Machine-learning estimates for possibly hypothetical materials.

When MgAsGeO4 (space group P4_122) is calculated with ML-r2SCAN, the net magnetic moment is 0.000 μB/atom. When ScSi2BrCl6 (space group Ima2) is calculated with ML-r2SCAN, the net magnetic moment is 0.000 μB/atom. We ran ML-r2SCAN on LaZn2Cd2 (space group C2/m) and found that its net magnetic moment is 0.000 μB/atom. When Al2Sc2Ga2O (space group I4/mmm) is calculated with ML-r2SCAN, the net magnetic moment is 0.000 μB/atom. When Na2ZrN2 (space group P-3m1) is calculated with ML-r2SCAN, the net magnetic moment is 0.000 μB/atom. When ordered CuAlSe1.5S0.5 (space group C2) is calculated with ML-r2SCAN, the net magnetic moment is 0.000 μB/atom. When La2Pt2Ga3 (space group P-1) is calculated with ML-r2SCAN, the net magnetic moment is 0.000 μB/atom. When Tb2Mg7Ti2O14 (space group P1) is calculated with ML-HSE06 (remark: 4f moments left out), the net magnetic moment is 0.000 μB/atom. When CrPtIr3 (space group P-1) is calculated with ML-r2SCAN, the net magnetic moment is 0.000 μB/atom. When TcPd (space group P1) is calculated with ML-r2SCAN, the net magnetic moment is 0.000 μB/atom. When Sc4ZnCoRu5Au6 (space group Cmmm) is calculated with ML-r2SCAN, the net magnetic moment is 0.001 μB/atom. We ran ML-HSE06 on VAsO5 (space group Cc) and found that its net magnetic moment is 0.000 μB/atom. When CaGdCBr (space group P6_3mc) is calculated with ML-r2SCAN, the net magnetic moment is 0.718 μB/atom. We ran ML-r2SCAN on Ag13Al5 (space group Pm) and found that its net magnetic moment is 0.000 μB/atom. When Ba17V7W3O40 (space group C2/m) is calculated with ML-r²SCAN+U, the net magnetic moment is 0.063 μB/atom. When CdAlAsO (space group Pm) is calculated with ML-r²SCAN+rVV10, the net magnetic moment is 0.000 μB/atom. We ran ML-r2SCAN on MnPt3Au12 (space group P4/mmm) and found that its net magnetic moment is 0.004 μB/atom. When Ni3BePdAs (space group P3m1) is calculated with ML-r2SCAN, the net magnetic moment is 0.000 μB/atom. When Cs4SnGa8 (space group I4mm) is calculated with ML-r2SCAN, the net magnetic moment is 0.000 μB/atom. We ran ML-r²SCAN+U on ordered In0.5Al0.5CrO3 (space group R3) and found that its net magnetic moment is 0.546 μB/atom. When Co3CuB4S8 (space group Pna2_1) is calculated with ML-r²SCAN+rVV10, the net magnetic moment is 0.000 μB/atom. When MnSnO4 (space group I-4m2) is calculated with ML-r²SCAN+U, the net magnetic moment is 0.269 μB/atom. When SrPbHfO4 (space group P212121) is calculated with ML-r²SCAN+rVV10, the net magnetic moment is 0.000 μB/atom. When Zr5ZnSb2 (space group C2) is calculated with ML-r²SCAN+rVV10, the net magnetic moment is 0.000 μB/atom. We ran ML-r2SCAN on NaSr3PdS6 (space group R-3c) and found that its net magnetic moment is 0.005 μB/atom. When Ca3Al2N4 (space group P212121) is calculated with ML-r²SCAN+rVV10, the net magnetic moment is 0.000 μB/atom. We ran ML-HSE06 on LaHfSe (space group P4/nmm) and found that its net magnetic moment is 0.000 μB/atom. We ran ML-r²SCAN+rVV10 on Y6BCl12 (space group R-3) and found that its net magnetic moment is 0.001 μB/atom. We ran ML-r²SCAN+U on NiCo2AsO6 (space group R3) and found that its net magnetic moment is 0.004 μB/atom. We ran ML-r2SCAN on NaAuHfO3 (space group Cm) and found that its net magnetic moment is 0.000 μB/atom. When K2Re3S6 (space group R3) is calculated with ML-r2SCAN, the net magnetic moment is 0.000 μB/atom. When Cu2BiS3 (space group Immm) is calculated with ML-r²SCAN+rVV10, the net magnetic moment is 0.000 μB/atom.